Estimates from a network trained on simulations:

crystal & theory & remark & work of separation [J/m²] \\
\hline
orthorhombic perovskite-structured CaZrO₃ (001)–Ba (110) interface & ML-r2SCAN+rVV10 & this method failed a lab check & 0.90 \\
Si-ended FeSi-structured CoSi (111)–Ir (111) interface & ML-r2SCAN+rVV10 & this method failed a lab check & 4.12 \\
rutile-structured IrO₂ (101)–Ni (001) interface & ML-r2SCAN+rVV10 & this method failed a lab check & 3.37 \\
Re(0001) on MgTiO3(10−14) (ilmenite structure) & ML-r2SCAN+rVV10 & this method failed a lab check & 1.40 \\